These calculated values have been blurred a little, so none is exact

Within approximate r2SCAN, Ar migration by the interstitial mechanism in Al2O3 (R-3c) (corundum, charge 0) (remark: The lowest form's or the saddle's largest moves, in the smaller cell and then in HSE06, add up to over 0.8 Å, so HSE06's value is less sure) is found to have a migration barrier (within the (0 0 1) plane) of 1.37 eV.

Within approximate HSE06, interstitial Ta diffusion in Y2O3 (Ia-3) (bixbyite, charge +5) (remark: r2SCAN's barrier changed by -0.42 eV from the smaller supercell to the larger, so it may not be converged in the cell's size; In r2SCAN a form with the displaced host atom further from the guest, or the host further rearranged, lies up to 0.8 eV below the lowest compact form) is found to have a migration barrier (in all three dimensions) of 1.58 eV.

Within approximate r2SCAN, Zn in interstitial configuration with charge +2 in MoS2 (P63/mmc) (bulk 2H) is found to have a long-range migration barrier (within the (0 0 1) plane) of 0.88 eV.

The Mg interstitial in the +2 charge state in TiO2 (rutile) was studied in approximate r2SCAN, where its migration barrier (along [0 0 1]) equals 0.85 eV.

The +2 state of the interstitial Zr atom in wurtzite GaN was studied in approximate r2SCAN, where its migration barrier (within the (0 0 1) plane) equals 1.88 eV.

Si on interstitial sites with charge +4 in YOF (rhombohedral) was studied in approximate HSE06 (remark: In r2SCAN a form with the displaced host atom further from the guest, or the host further rearranged, lies up to 0.3 eV below the lowest compact form; In r2SCAN the search met a form with two or more host atoms on other elements' sites, 2.6 eV under the path's top; The r2SCAN search in 96 sites also met a path whose top is at only about 1.6 eV; The lowest form's or the saddle's largest moves, in the smaller cell and then in HSE06, add up to over 0.8 Å, so HSE06's value is less sure), where its kinetic barrier to long-range diffusion (within the (0 0 1) plane) equals 2.24 eV.

Nb migration by the vacancy mechanism in GeO2 (P42/mnm) (rutile, on Ge's site, paired with a vacancy of Ge, charge -3) was studied in approximate r2SCAN, where its energy barrier for diffusion (excluding formation) (along [0 0 1]) equals 4.06 eV.

Within approximate r²SCAN, vanadium migration by the vacancy mechanism in W (Im-3m) (bcc, on W's site, paired with a vacancy of W) is found to have a migration barrier (in all three dimensions) of 1.72 eV.